Task: estimate the ML-r²SCANh result for In2Mg11LiSe6O8 (space group P1).
Answer: formation energy -2.14 eV per atom

Task: estimate the ML-r²SCAN result for YSb7Te19 (space group Pc).
Answer: formation energy -0.19 eV per atom

Q: What does ML-r²SCAN give for YZrPr2 (space group Imm2)?
A: The formation energy is 0.09 eV per atom.

Task: estimate the ML-LDA result for Ni2LaGeSb (space group P4/nmm).
Answer: formation energy -0.77 eV per atom